These calculated values have been blurred a little, so none is exact.

In this work, the metastable transition level ε(+3/+2) measured from the VBM for a complex of a vacancy on the oxygen sublattice and fluorine replacing oxygen in wurtzite BeO (P6<sub>3</sub>mc, #186) at the approximate r²SCAN level is about 2.67 eV.
In approximate HSE06, the metastable transition level ε(+3/+2) measured from the VBM associated with a complex of a vacancy on the oxygen sublattice and fluorine replacing oxygen in tetragonal GeO<sub>2</sub> is 2.74 eV.
With exchange and correlation described by approximate HSE06, the metastable transition level ε(-1/-2) measured from the VBM for a complex of zinc replacing indium and zinc replacing indium in cubic In<sub>2</sub>O<sub>3</sub> is about 1.56 eV.
According to approximate HSE06, the metastable transition level ε(+3/+2) measured from the VBM for a complex of fluorine replacing oxygen and carbon replacing oxygen in monoclinic Ga<sub>2</sub>O<sub>3</sub> (remark: the host may rearrange around C_O–F_O(+3)) equals 2.4 eV.
Next is a complex of germanium replacing aluminum and beryllium replacing aluminum in AlN, where approximate HSE06 puts the metastable transition level ε(-1/-2) measured from the VBM at 4.71 eV.
The entry for a complex of a vacancy on the oxygen sublattice and silicon replacing hafnium in baddeleyite-type HfO<sub>2</sub> (remark: some electrons of Si_Hf–v_O(-4) may be the host's own) records the approximate HSE06 metastable transition level ε(-3/-4) measured from the VBM as about 4.88 eV.
With the approximate r²SCAN functional, the metastable transition level ε(+1/0) measured from the VBM for C on B's site next to Si on B's site in BN (F-43m) works out to about 3.29 eV.
According to approximate PBE0, the metastable transition level ε(+4/+3) measured from the VBM for carbon replacing oxygen in hexagonal La<sub>2</sub>O<sub>3</sub> (P-3m1, #164) (remark: the host may rearrange around C_O(+4)) equals about 3.6 eV.
For a complex of phosphorus replacing silicon and fluorine replacing oxygen in HfSiO<sub>4</sub> (I4<sub>1</sub>/amd, #141) (remark: some electrons of F_O–P_Si(-6) may be the host's own; F_O–P_Si(-6) may not be converged; the host may rearrange around F_O–P_Si(-6)), the metastable transition level ε(-5/-6) measured from the VBM at the approximate r²SCAN level of theory is 5.4 eV.
The approximate r²SCAN value of the metastable transition level ε(+1/0) measured from the VBM for a complex of nitrogen replacing oxygen and hafnium replacing lanthanum in A-type La<sub>2</sub>O<sub>3</sub> is 1.2 eV.
Entry for a complex of nitrogen replacing phosphorus and beryllium replacing indium in InP: approximate HSE06 metastable transition level ε(+2/+1) measured from the VBM = 0.90 eV.
Note that the approximate r²SCAN metastable transition level ε(+2/+1) measured from the VBM for a complex of strontium replacing zirconium and nitrogen replacing oxygen in baddeleyite (ZrO<sub>2</sub>) is 1.04 eV.
For reference, the approximate r²SCAN metastable transition level ε(-2/-3) measured from the VBM for F on O's site next to a vacancy of Zr in HfZrO4 (Pc, an ordered alloy) (remark: F_O–v_Zr can rearrange into a lower defect) is about 0.86 eV.
Note on a complex of silicon replacing aluminum and silicon replacing aluminum in corundum (Al<sub>2</sub>O<sub>3</sub>): metastable transition level ε(0/-1) measured from the VBM with approximate HSE06 is 6.3 eV.
Approximate PBE0 puts the metastable transition level ε(+2/+1) measured from the VBM for a complex of carbon replacing oxygen and aluminum replacing hafnium in ZrHfO<sub>4</sub> (Pc, #7, atomically ordered alloy) at about 3.8 eV.
Property: metastable transition level ε(+3/+2) measured from the VBM; system: a complex of lithium replacing gallium and arsenic replacing nitrogen in GaN (remark: As_N–Li_Ga(+2) can rearrange into a lower defect; As_N–Li_Ga(+2) has rearranged away from the named sites; As_N–Li_Ga can rearrange into a lower defect); approximate HSE06 value: about 0.37 eV.
